Predictions of a model fitted to DFT.

ML-r²SCAN gives PdMgAu2 (P4/mmm, #123) an elastic constant (C66) of 58.8 GPa. ML-r²SCAN+rVV10 gives Sr6GaP2 (C2/m, #12) an elastic constant (C12) of 14 GPa. ML-r²SCAN+rVV10 predicts that Al2AmBr8 (P2/c) has a vibrational free energy (1000 K) of -504 meV/atom. ML-r²SCAN+rVV10 shifted to the HSE06 gap gives C8H6BrCl3O (P-1, #2) an efficiency of an ideal solar cell 0.5 μm thick by direct absorption of 0.0 %. ML-r²SCAN gives Sr2Fe4Ge3Bi (P-4m2, #115) a hydrostatic bulk modulus of 68 GPa. ML-r²SCAN predicts that Zr2NbRh5B2 (I-43m, #217) has an absorption of a small sphere in water (700 to 1350 nm) of 4.59 μm²/μm³. ML-r²SCAN gives MgPt4In6 (I-42m, #121) an estimated band gap with spin-orbit coupling of 0.00 eV. ML-HSE06 gives PbSbF7 (P1, #1) an estimated band gap with spin-orbit coupling of 5.62 eV.